Estimates, from a fitted model

For each compound: ML-estimated E_g [electronvolts]; ML-estimated Debye temperature [K]; ML-estimated bulk modulus K [GPa]; ML-estimated highest phonon frequency [cm^-1]
AgBiBr4 is 2.4, 117, 21, 170
RbHg4In5S12 is 2.1, 181, 39, 360
Ca0.9Ba0.1F2 is 11.0, 464, 78, 370
Ag2GeSe4Zn is 1.6, 197, 51, 270
KO7S2Ta is 4.4, 282, 27, 1100
Li2O6SeW is 4.4, 332, 46, 980
Ba7Bi10Cl8O18 is 3.4, 200, 39, 590
CsK0.84Br0.08Cl2.92 is 3.1, 137, 12, 280